Estimated by a model fitted to DFT

| formula | method | remark | work of separation [J/m²] |
|---|---|---|---|
| Pd(110) grown on ZrTe3(10-1) | ML-predicted r²SCAN+rVV10 | - | 2.54 |
| Cu3Al(001) grown on ScSi(001) | ML-predicted r²SCAN+rVV10 | - | 2.42 |
| LaSe(100) grown on CrSi2(10-10) | ML-predicted r²SCAN+rVV10 | this method failed a lab check: work of separation | 2.35 |
| SiO2(001) (α-cristobalite structure) covered by CuAu(101) | ML-predicted r²SCAN+rVV10 | this method failed a lab check: a work of adhesion's change between two substrates | 1.35 |
| Mo(110) on RuB2(210) (ruthenium diboride structure) | ML-predicted r²SCAN+rVV10 | this method has passed no lab check, and failed one on pairs that react | 4.55 |
| LaGa2(10-11) grown on Zr3Al3C5(0001) | ML-predicted r²SCAN+rVV10 | - | 2.13 |
| PtGe2(010) grown on Si(100) | ML-predicted r²SCAN+rVV10 | this method failed a lab check: work of separation | 2.11 |
| Ca(100) grown on TiB(001) | ML-predicted r²SCAN+rVV10 | - | 2.04 |
| ZrRu(100) grown on Dy(10-11) | ML-predicted r²SCAN+rVV10 | - | 3.88 |
| Re(10-11) grown on AlAs(110) | ML-predicted r²SCAN+rVV10 | this method failed a lab check: work of separation | 2.97 |
| MoB2(10-14) grown on Nb(111) | ML-predicted r²SCAN+rVV10 | - | 4.02 |
| Ni2Si(100) (Co2Si type) covered by Mg(0001) | ML-predicted r²SCAN+rVV10 | this method has passed no lab check, and failed one on pairs that react | 2.48 |